ML estimates for materials that may not exist:

## P2<sub>1</sub>/c molybdenum dioxide (010) on a P2<sub>1</sub>/c bismuth oxide (010) substrate
ML-r²SCAN+rVV10 with HSE06 band edges results
remark: this method failed a lab check
n-type Schottky barrier height: 1.24 eV

## Fm-3m Co<sub>2</sub>FeAl(110) on a F-43m boron arsenide (111)B substrate, coincidence cell 2
ML-r²SCAN+rVV10 with HSE06 band edges results
remark: this method failed a lab check
n-type Schottky barrier height: 1.33 eV

## Fm-3m calcium(100) on an I222 Ag<sub>2</sub>BaSnS<sub>4</sub>(100) substrate
ML-r²SCAN+rVV10 with HSE06 band edges results
remark: this method failed a lab check
n-type Schottky barrier height: 0.33 eV

## P6<sub>3</sub>/mmc strontium(0001) on a Pnma strontium carbonate (101) substrate
ML-r²SCAN+rVV10 with HSE06 band edges results
remark: this method failed a lab check
n-type Schottky barrier height: 0.83 eV

## Fm-3m cobalt(111) on a R3m Sb<sub>2</sub>TeSe<sub>2</sub>(0001) substrate
ML-r²SCAN+rVV10 with HSE06 band edges results
remark: this method failed a lab check
n-type Schottky barrier height: -0.24 eV

## I4/mmm indium(110) on a Fm-3m radium fluoride (111) substrate
ML-r²SCAN+rVV10 with HSE06 band edges results
remark: this method failed a lab check
n-type Schottky barrier height: 2.72 eV

## Pm-3m PdCu3(111) on Fm-3m CdF2(111)
ML-r²SCAN+rVV10 with HSE06 band edges results
remark: this method failed a lab check
n-type Schottky barrier height: 0.74 eV

## P63/mmc Ti2GaC(0001) on I4/mmm Ca2ZnN2(110), fit 2
ML-r²SCAN+rVV10 with HSE06 band edges results
remark: this method failed a lab check
n-type Schottky barrier height: 0.16 eV

## Fm-3m titanium nitride (100) on a P4<sub>2</sub>/nmc zirconia(001) substrate
ML-r²SCAN+rVV10 with HSE06 band edges results
remark: this method failed a lab check
n-type Schottky barrier height: 0.86 eV

## P4/mbm Mo<sub>3</sub>B<sub>2</sub>(110) on a Fm-3m rubidium selenide (110) substrate
ML-r²SCAN+rVV10 with HSE06 band edges results
remark: this method failed a lab check
n-type Schottky barrier height: 0.23 eV

## I4/m Hf5Te4(100) on P63/mmc InSe(0001)
ML-r²SCAN+rVV10 with HSE06 band edges results
remark: this method failed a lab check
n-type Schottky barrier height: -0.13 eV

## Fm-3m dirhodium phosphide (100) on a Fd-3m silicon(110) substrate
ML-r²SCAN+rVV10 with HSE06 band edges results
remark: this method failed a lab check
n-type Schottky barrier height: 0.62 eV

## P4<sub>2</sub>/mnm molybdenum dioxide (101) on a F-43m gallium antimonide (100) substrate, coincidence cell 2
ML-r²SCAN+rVV10 with HSE06 band edges results
remark: this method failed a lab check
n-type Schottky barrier height: 0.61 eV

## Pm-3m TbHg(110) on a Fm-3m lithium fluoride (100) substrate
ML-r²SCAN+rVV10 with HSE06 band edges results
remark: this method failed a lab check; 4f levels left out
n-type Schottky barrier height: 4.23 eV

## Pnma platinum silicide (011) on a 6H silicon carbide (0001)B substrate
ML-r²SCAN+rVV10 with HSE06 band edges results
remark: this method failed a lab check
n-type Schottky barrier height: 1.22 eV

## Fm-3m copper(110) on an Immm Sr<sub>2</sub>PdO<sub>3</sub>(001) substrate
ML-r²SCAN+rVV10 with HSE06 band edges results
remark: this method failed a lab check
n-type Schottky barrier height: 0.42 eV